Crystal; Symmetry; Case; Theory; Formation energy of a close antisite pair [eV]
Ta2CuAl; Fm-3m; Al–Cu exchange defect, charge: 0; ML-r2SCAN; 0.12
YNi2Si; Pnma; Ni–Si exchange defect, charge: 0; ML-r2SCAN; 1.70
U2Rh3Si; P63/mmc; Rh and Si on each other's sites, charge: 0; ML-r2SCAN; 1.67
Mg2GaPN4; Pmn21; Ga–Mg exchange defect, charge: 0; ML-r2SCAN; 0.09
Sr24Nb15VO64; R3m; V–Nb exchange defect, charge: 0; ML-r2SCAN; 0.10
Hf2Pd9Bi; P4/mmm; Pd–Hf exchange defect, charge: 0; ML-r2SCAN; 1.77
La2GeSb; Cmcm; Ge–La exchange defect, charge: 0; ML-r²SCAN+rVV10; 4.73
CaSr3Hf4O12; P4/mmm; Ca and Sr on each other's sites, charge: 0; ML-r2SCAN; 0.12
Ra2NaUAgS4O2; P-1; Ra–Na exchange defect, charge: 0; ML-r2SCAN; 0.99
LaGaN; Cmcm; Ga–La exchange defect, charge: 0; ML-r2SCAN; 4.47
ScPtGe; P-62m; Pt–Sc exchange defect, charge: 0; ML-r2SCAN; 2.84
La5Ag5Te8RhAu; R3m; Ag–Au exchange defect, charge: 0; ML-r2SCAN; -0.04
Ga4AsP3; P-43m; As and Ga on each other's sites, charge: 0; ML-r²SCAN+rVV10; 2.91
Y2Cr2C3; C2/m; Cr and Y on each other's sites, charge: 0; ML-r2SCAN; 3.79
AgAl5S8; R-3m; Ag–S exchange defect, charge: 0; ML-r²SCAN+rVV10; 3.02
AsRhIO6; P43212; Rh–As exchange defect, charge: 0; ML-r2SCAN; 0.50